Surrogate-model predictions

Al2O3 (C2/m), migration of interstitial C, θ-phase, charge +4 by surrogate r2SCAN -> migration barrier 1.72 eV
HfSiO4 (I41/amd), Mn interstitial with charge +1, zircon-type by ML-estimated HSE06 -> energy barrier for diffusion (excluding formation) 0.64 eV
GaSb (F-43m), beryllium migration by the interstitial mechanism, zinc-blende, charge +2 by ML-estimated r2SCAN -> migration energy 0.49 eV
rhombohedral LaAlO3, I_i with charge -1 by estimated HSE06 -> migration energy 1.2 eV
HfZrO4, +1 state of mobile interstitial B, ordered ferroelectric by surrogate r2SCAN -> migration barrier 1.24 eV
zinc-blende GaP, interstitial Ge atoms in the 0 charge state by ML-HSE06 -> long-range migration barrier 0.8 eV
rock-salt MgO, Ag_int with charge +2 by surrogate r2SCAN -> diffusion barrier 1.18 eV
CaF2 (Fm-3m), Ta_i in charge state +1, fluorite-type by ML-r2SCAN -> migration barrier 1.7 eV
3C-silicon carbide (F-43m, No. 216), vacancy-assisted diffusion of substitutional vanadium on Si sites, q = +2 by surrogate HSE06 -> migration barrier 6.36 eV
SiO2, +5 state of P atom at an interstitial site, α-quartz by surrogate r2SCAN -> long-range migration barrier 1.94 eV
quartz-type GeO2, diffusing Fe interstitials with charge +1 by surrogate r2SCAN -> activation energy for migration 0.19 eV
ZrO2 (P42/nmc), interstitial Fe atom, q = +1, tetragonal by surrogate r2SCAN -> kinetic barrier to long-range diffusion 2 eV
BeO (P63mc), -2 state of Sr substituting Be and migrating via a Be vacancy, wurtzite by ML-predicted r2SCAN -> migration barrier 2.4 eV
BAs, interstitial Hf atom in charge state 0, zinc-blende by estimated r2SCAN -> rate-limiting migration barrier 2.48 eV
fcc Ag, Zr_Ag–V_Ag pair by surrogate r2SCAN -> migration barrier 0.72 eV
orthorhombic NiSi, substitutional Ba on the Si sublattice diffusing with a Si vacancy by ML-r2SCAN -> migration barrier 1.99 eV
Ir (Fm-3m), Nb on Ir moving with a neighbouring V_Ir, fcc by ML-estimated r2SCAN -> migration barrier 2.44 eV
Pt (Fm-3m), Zr migration by the vacancy mechanism, fcc, on Pt's site, paired with a vacancy of Pt by surrogate r2SCAN -> rate-limiting migration barrier 1.54 eV
TiSi2 (Fddd), Zr_Si-V_Si pair, C54 by surrogate r2SCAN -> migration barrier 1.53 eV
SrTiO3 (I4/mcm), fluorine migration by the vacancy mechanism, tetragonal, on O's site, paired with a vacancy of O, charge +3 by surrogate HSE06 -> migration barrier 0.58 eV
Si, Co in interstitial configuration [+3], diamond-cubic by ML-r2SCAN -> migration barrier 0.92 eV
ZnO (P63mc), vacancy-mediated Ge diffusion, wurtzite, on Zn's site, paired with a vacancy of Zn, charge -2 by ML-predicted r2SCAN -> kinetic barrier to long-range diffusion 1.37 eV
AlN (P63mc), Mn interstitial carrying total charge +2, wurtzite by surrogate r2SCAN -> rate-limiting migration barrier 2.06 eV
germanium, Bi_i(-1) by ML-r2SCAN -> migration enthalpy 1.24 eV
ZrSiO4, In_int in the +1 charge state, zircon-type by estimated r2SCAN -> diffusion barrier 0.18 eV
SnO2 (P42/mnm), Br migration by the interstitial mechanism, rutile, charge +3 by ML-predicted HSE06 -> energy barrier for diffusion (excluding formation) 1.28 eV
wurtzite GaN, Ga-site W with an adjacent Ga vacancy in the -3 charge state by ML-predicted r2SCAN -> hopping barrier for long-range diffusion 2.54 eV
MoS₂ (molybdenum(IV) sulfide) (P6₃/mmc, No. 194), interstitial vanadium diffusion, bulk 2H, +1 charge state by ML-r²SCAN -> migration barrier 1.16 eV
BN (F-43m), Pd(i) in charge state 0, zinc-blende by surrogate r2SCAN -> energy barrier for diffusion (excluding formation) 1.07 eV
ZnSe, -2 state of Ge_Zn–V_Zn pair, zinc-blende by estimated r2SCAN -> migration enthalpy 1.6 eV
Si2N2O (Cmc21), Cr interstitial [0], orthorhombic by ML-predicted HSE06 -> hopping barrier for long-range diffusion 0.45 eV
bcc Mo, vacancy-assisted Nb on Mo sites (with V_Mo) by ML-estimated r2SCAN -> hopping barrier for long-range diffusion 1.49 eV